Compound; Symmetry; Theory; CBM effective mass [m_0]
SnSr3P2O9; P-3m1; ML-r2SCAN; 0.8